Calculated results with some random noise added

{"formula": "SnO2", "sg": "P42/mnm", "case": "N_i, q = +1, rutile, unpaired electrons: 2", "xc": "approximate r2SCAN", "remark": "If the spin changes on the way, to 0 unpaired electrons, the barrier in r2SCAN could be as low as 1.06 eV; If the spin changes on the way, to 0 unpaired electrons, the barrier in HSE06 could be as low as 1.03 eV", "migration enthalpy (along [1 -1 0]) [eV]": 1.35}
{"formula": "TiO2", "case": "H atom at an interstitial site in charge state +1, rutile", "xc": "approximate r2SCAN", "remark": "The test that the top is a first-order saddle didn't settle", "long-range migration barrier (along [0 0 1]) [eV]": 0.07}